Estimates, from a fitted model

Columns: ML-estimated zero-frequency dielectric constant; ML-estimated formation enthalpy [eV atom⁻¹]; ML-estimated modulus of compression [GPa]
tetragonal CuCs3O2 (P41212, tetragonal): 9.9, -1.23, 24.9
orthorhombic NaBrN2O4 (F222, orthorhombic): 5.1, -0.60, 15.1
Cd0.96Fe0.04O: 18.8, -1.33, 149
cubic CrBr (F-43m, cubic): 7.5, -0.68, 27.2
Li2MgS2O8: 6.1, -2.17, 50.0
SiTeIrO6: 12.2, -1.63, 102
MgTi1.9Zr0.1O5: 20.6, -3.27, 163
Y2SO6: 11.1, -3.06, 127
Al0.7In0.3CuTe2: 10.3, -0.42, 49.5
Ba1.2Cu0.8TbNbCe0.018O6.04: 27.5, -3.03, 130
ErLa3Ca4O10: 23.9, -3.56, 113
H18I2MnO9: 5.6, -1.03, 20.3
Ti0.25Zr0.25Hf0.25Sn0.2475Co0.0025O2: 27.2, -3.16, 182
TaZrScO6: 31.4, -3.57, 192
CdMn3O7: 13.8, -1.80, 117
TiHoNbO6: 25.6, -3.37, 158
NbZrErO6: 24.3, -3.51, 162
NdPrO3: 25.7, -3.73, 138
MgS0.92Se0.08O4: 6.4, -2.18, 66
Sn0.3Ti0.7S2: 62, -1.15, 41.9
V2Ba3S8: 14.2, -1.63, 35.5
Mn2CoSi2Se7: 11.2, -0.65, 45.2
Eu2NbO6Tb: 23.4, -3.44, 133
Ba2YbSbGd0.0135Tb0.0045O6.036: 21.0, -3.05, 136
CoAl2Se4: 9.4, -0.87, 43.0
NaFe2HSe2O7: 10.4, -1.33, 53
cubic Zn0.28Mg0.72O (Fm-3m, cubic): 11.7, -2.75, 161
Ti4Cu3BaS12: 35.0, -1.27, 79
TiSmHO3: 15.3, -2.91, 123
AgNaTeO4: 9.3, -1.21, 67
KTl(SO4)2: 8.9, -1.53, 29.0
Nb2Ta2Ca5O15: 34.0, -3.27, 136